Calculated results with some random noise added

With approximate HSE, we obtain for Ca migration by the interstitial mechanism in InGaZnO4 in P2/m (ordered crystalline, charge +2) a migration barrier (along [0 1 0]) of 1.8 eV.
With approximate r²SCAN, we obtain for tantalum-vacancy-assisted migration of tantalum-site titanium in WC-type tantalum nitride a migration barrier (within the (0 0 1) plane) of 3.77 eV.
With approximate r²SCAN, we obtain for silicon-vacancy-assisted migration of silicon-site arsenic in fluorite-type nickel disilicide a migration barrier (in all three dimensions) of 1.57 eV.
Calculations on phosphorus diffusing interstitially in wurtzite gallium nitride (-1 charge state) with approximate r²SCAN (remark: In r2SCAN a form with the displaced host atom further from the guest, or the host further rearranged, lies up to 0.5 eV below the lowest compact form) yield a migration barrier (within the (0 0 1) plane) of 1.47 eV.
With approximate HSE, we obtain for Al migration by the interstitial mechanism in GaSb in F-43m (zinc-blende, charge +1) a migration barrier (in all three dimensions) of 1.55 eV.
Calculations on zinc-vacancy-assisted migration of zinc-site copper in zinc-blende ZnSe (-2 charge state, unpaired electrons: 1) with approximate r²SCAN yield a migration barrier (in all three dimensions) of 1.41 eV.
Calculations on hafnium diffusing interstitially in α-quartz silica (+2 charge state) with approximate r²SCAN (remark: The lowest form's or the saddle's largest moves, in the smaller cell and then in HSE06, add up to over 0.8 Å, so HSE06's value is less sure; At the highest saddle the closed shell isn't the lowest electronic state) yield a migration barrier (along [0 0 1]) of 1.75 eV.
With approximate r²SCAN, we obtain for helium diffusing interstitially in anatase titanium dioxide (neutral) a migration barrier (in all three dimensions) of 0.06 eV.